Surrogate-model predictions

* nickel antimonide (10-10) [P63/mmc]/zinc silicon nitride (120) [Pna21] stack: ML-estimated r²SCAN+rVV10 (remark: this method failed a lab check: work of separation) separation work 1.28 J m⁻²
* calcium(100) [Fm-3m]/calcium fluoride (110) [Fm-3m] stack: ML-estimated r²SCAN+rVV10 (remark: this method failed a lab check: work of separation) separation work 0.61 J m⁻²
* Ta3Al2C(100) [P4132]/nickel carbide (10-14) [R-3c] stack: ML-estimated r²SCAN+rVV10 separation work 5.09 J m⁻²
* Fm-3m YSe(100) on Fm-3m Pd(111): ML-estimated r²SCAN+rVV10 separation work 3.13 J m⁻²
* Ti3AlC(100) [Pm-3m]/holmium(10-10) [P63/mmc] stack: ML-estimated r²SCAN+rVV10 separation work 2.71 J m⁻²
* lithium(110) on Ti-terminated titanium tin carbide (0001) (211 MAX type): ML-estimated r²SCAN+rVV10 (remark: this method has passed no lab check, and failed one on pairs that react) ideal work of separation (W_sep) 2.04 J m⁻²
* gallium nitride (110) [F-43m]/molybdenum disulfide (0001) [P63/mmc] stack: ML-estimated r²SCAN+rVV10 separation work 0.34 J m⁻²
* R-3c RhF3(01-12) on P21/m TiS3(001): ML-estimated r²SCAN+rVV10 separation work 0.52 J m⁻²
* copper gallium telluride (110) [I-42d]/silica(01-11) [P3221] stack: ML-estimated r²SCAN+rVV10 separation work 0.69 J m⁻²
* copper(100) [Fm-3m]/rubidium telluride (111) [Fm-3m] stack: ML-estimated r²SCAN+rVV10 (remark: this method failed a lab check: work of separation) separation work 0.61 J m⁻²
* lithium(110) on lithium oxide (111) (antifluorite type): ML-estimated r²SCAN+rVV10 (remark: this method failed a lab check: a work of adhesion's change between two substrates) ideal work of separation (W_sep) 0.39 J m⁻²
* Pm-3m PrMg(111) on P63/mmc Ti2AlC(0001): ML-estimated r²SCAN+rVV10 separation work 2.57 J m⁻²